# Learned estimates of DFT results (not simulated directly)

Calculations on the (001) surface of KMnB7C3 [Pnnm] (from the bulk band edges) with ML-r2SCAN yield an ionization energy of 1.7 eV.